Estimates, from a fitted model

Each compound, then its ML-estimated Debye temperature [K]
I₂MgSn: 154
LuNi₄Ag: 323
hexagonal TbRu₃Si₂ (P6₃/m): 431
NdB₂Ru₂: 342
monoclinic O₄Sb₀.₈Ta₀.₂Tb (P2/c): 432
La0.97Ce0.03Sn3: 206
tetragonal CaIrB₃ (I4mm): 479
HoZr₅CrSn₆: 311